Learned estimates of DFT results for possibly hypothetical materials:

We ran ML-r2SCAN meta-GGA on a hexagonal LaRhSn(10-10) slab [P-62m] and found that its WF is 2.75 eV.
When Mg on Te's site in Cd7ZnTe8 [F-43m] is calculated with an ML model of the study of a defect (r²SCAN+rVV10, against HSE06's band edges) (remark: further charges may be stable), the defect formation energy E_f (E_F at midgap, most favorable chemical potentials) is 2.22 eV.
When Fe(110) on MgWO4(010) (wolframite structure) is calculated with ML-r²SCAN+rVV10 (remark: this method failed a lab check), the work of interfacial separation per unit area is 1.08 J/m^2.
When a neutral vacant Pt site (VPt) in orthorhombic InPt3 [Pmmn] (Pt-rich) is calculated with ML-r2SCAN meta-GGA, the defect formation energy is 0.43 eV.
When amorphous Sb22Ge25Si8Se45 is calculated with ML-r²SCAN+D3 (remark: a learned potential made the glass), the predicted band gap excluding tail states is 1.33 eV.
When tetragonal Co2F7Rb3 [I4/mmm] is calculated with ML-r²SCAN+U, the predicted band gap is 3.99 eV.
We ran ML-r2SCAN meta-GGA on tetragonal thorium nitride chloride [P4/nmm] and found that its effective mass of holes is 1.24 mₑ.
We ran ML-r²SCAN+rVV10 with HSE06 band edges on tetragonal InGaSb2(112) [zincblende (110)] deposited on monoclinic vanadium pentoxide (001) and found that its valence-band edge of InGaSb2 above that of V2O5 is 2.50 eV.
We ran ML-r2SCAN meta-GGA on the Al–Pt antisite pair in cubic Al2Ca3Pt6 [Im-3m] (charge: 0) and found that its site-exchange energy for two neighboring atoms is 1.76 eV.
When cubic Ni2O4Pt [Fd-3m] (at 300 K) is calculated with ML-r²SCAN+U, the isotope-pure lattice thermal conductivity (LTC) is 24.8 W/m-K.
We ran ML-r²SCAN+rVV10 with HSE06 band edges on tetragonal barium tungstate (001) deposited on B1 magnesium oxide (100) and found that its valence-band edge of BaWO4 above that of MgO is -1.74 eV.
When Y3TbO6 [R-3] is calculated with ML-r2SCAN meta-GGA (remark: 4f levels left out), the predicted band gap is 4.91 eV.
When the (10-17) surface of Zn2CoCuNi12N4 [P63/mmc] is calculated with ML-r2SCAN meta-GGA, the WF is 4.89 eV.
When P4/mmm NbIr(101) on Pnma MgB4(100) is calculated with ML-r²SCAN+rVV10 with HSE06 band edges (remark: this method failed a lab check), the electron injection barrier is 0.99 eV.
When the Ga–In antisite pair in orthorhombic Ba2GaInS5 [Cmc21] (charge: 0) is calculated with ML-r²SCAN+rVV10, the site-exchange energy for two neighboring atoms is 0.91 eV.
When a trigonal Sn2Zn(0001) slab [P-3m1] is calculated with ML-r²SCAN+rVV10, the E_surf is 0.47 J/m^2.